Estimated by a model fitted to DFT

We ran ML-estimated HSE on Br on O's site next to interstitial Li in monoclinic HfO2 (P21/c) (remark: shallow levels aren't counted) and found that its transition level (2+/0) above E_v is 4.92 eV. When the v_In–Li_i center in bixbyite In2O3 (No. 206) is calculated with ML-predicted HSE (remark: shallow levels aren't counted), the double donor level (2+/+) above E_v is 0.44 eV. When the Cd_Ce–Na_Ce center in ceria (CeO2) (No. 225) is calculated with surrogate HSE (remark: shallow levels aren't counted), the transition level (3-/5-) above E_v is 1.81 eV. When the H_i–N_i center in AlN is calculated with ML-estimated HSE (remark: shallow levels aren't counted), the double donor level (2+/+) above E_v is 0.83 eV. When the Fe_Zr–Re_Zr center in ordered Hf0.5Zr0.5O2 (No. 7) (an ordered alloy) is calculated with ML-predicted HSE (remark: shallow levels aren't counted), the double acceptor level (-/2-) above E_v is 3.91 eV. When a vacancy of N next to interstitial Cu in wurtzite GaN (P63mc) is calculated with estimated HSE (remark: shallow levels aren't counted), the donor level (+/0) above E_v is 2.36 eV. When the Be_Si–Co_C center in 4H-SiC is calculated with estimated HSE (remark: shallow levels aren't counted), the double acceptor level (-/2-) above E_v is 2.67 eV. When the Cr_i–Ni_i center in InP is calculated with ML-predicted HSE (remark: shallow levels aren't counted), the donor level (+/0) above E_v is 1.04 eV.